PdLaSi₂ (Cmcm) / ML-r2SCAN / absorption of a small sphere in water (400 to 700 nm): 17.4 μm²/μm³
AgPdScLa (Amm2) / ML-r2SCAN / absorption of a small sphere in water (400 to 700 nm): 22.5 μm²/μm³
Ir₆Pt₄Sr (P6̄m2) / ML-r2SCAN / absorption of a small sphere in water (400 to 700 nm): 11.5 μm²/μm³
Al₁₀Pt₂Mg (Cmcm) / ML-r2SCAN / absorption of a small sphere in water (400 to 700 nm): 8.80 μm²/μm³
AgLaSi₂ (Cmcm) / ML-r2SCAN / absorption of a small sphere in water (400 to 700 nm): 15.3 μm²/μm³
Ga₆TiSc₅ (Immm) / ML-r2SCAN / absorption of a small sphere in water (400 to 700 nm): 13.1 μm²/μm³
Sn₆InGa₄ (I4̄2m) / ML-r2SCAN / absorption of a small sphere in water (400 to 700 nm): 7.19 μm²/μm³
PdNiSc₂C (P4/mmm) / ML-r2SCAN / absorption of a small sphere in water (400 to 700 nm): 19.9 μm²/μm³